Surrogate-model predictions

At the ML-predicted r²SCAN+rVV10 level, trigonal Ta2C(0001) on W(110) (Im-3m) shows a work of separation (WoS) of 6.03 J/m².